A fitted model's guesses (not simulated directly)

Crystal, Symmetry, Method, Result
SrLa3Sc3InCu, Pmmn, ML-r²SCAN, free-carrier plasma frequency 1.83 eV
rhombohedral Ba₆VNAu₂, "R3, no. 146", ML-r²SCAN, free-carrier plasma frequency 1.16 eV
tetragonal BaRh₂Al₂, "P4/nmm, no. 129", ML-r²SCAN, free-carrier plasma frequency 3.38 eV
rhombohedral Y₅BiSb₂Se₂, "R3̄m, no. 166", ML-r2SCAN+rVV10, free-carrier plasma frequency 3.32 eV
orthorhombic PtAuGa, "Imm2, no. 44", ML-r²SCAN, free-carrier plasma frequency 6.46 eV
hexagonal BiSc₄N₃, "P6₃/mmc, no. 194", ML-r²SCAN, free-carrier plasma frequency 4.47 eV
TaVNiIr, Pmmm, ML-r²SCAN, free-carrier plasma frequency 4.80 eV
hexagonal Mg₅InSn₃, "P6₃/mcm, no. 193", ML-r²SCAN, free-carrier plasma frequency 4.96 eV
Zr2AuPt, P4/mmm, ML-r²SCAN, free-carrier plasma frequency 5.92 eV
hexagonal LaMg₂Sn₃, "P6₃/mmc, no. 194", ML-r²SCAN, free-carrier plasma frequency 4.11 eV
Ni2RuP, Cmcm, ML-r²SCAN, free-carrier plasma frequency 3.58 eV
Zr8Pd3Mg, P4/mmm, ML-r²SCAN, free-carrier plasma frequency 3.56 eV
CoSiTe, Pca21, ML-r²SCAN, free-carrier plasma frequency 2.02 eV
tetragonal BaAg₆Ga₂, "P4/mmm, no. 123", ML-r²SCAN, free-carrier plasma frequency 5.15 eV
tetragonal FeCuGe₄, "I4/mcm, no. 140", ML-r²SCAN, free-carrier plasma frequency 2.94 eV
orthorhombic ScNbB₄, "Immm, no. 71", ML-r²SCAN, free-carrier plasma frequency 4.54 eV
hexagonal SrAg₅, "P6/mmm, no. 191", ML-r²SCAN, free-carrier plasma frequency 6.28 eV
tetragonal Zr₃Ru₄Ga, "P4/mmm, no. 123", ML-r²SCAN, free-carrier plasma frequency 4.31 eV
orthorhombic La₂Rh₃P₅, "Ibam, no. 72", ML-r²SCAN, free-carrier plasma frequency 2.06 eV
cubic MgAu₃, "Pm3̄m, no. 221", "ML-r2SCAN, from the Fermi surface", average plasma frequency ω_p 8.29 eV
Ba4Sn15Ir4, F222, ML-r²SCAN, free-carrier plasma frequency 2.11 eV
Pd2RhAs, Cmcm, ML-r²SCAN, free-carrier plasma frequency 3.95 eV
monoclinic NdAl₄ZnAg₃, "Pm, no. 6", "ML-r2SCAN, from the Fermi surface", average plasma frequency ω_p 4.33 eV
orthorhombic Hf₁₀Al₈GeBr, "P2₁2₁2₁, no. 19", ML-r²SCAN, free-carrier plasma frequency 1.92 eV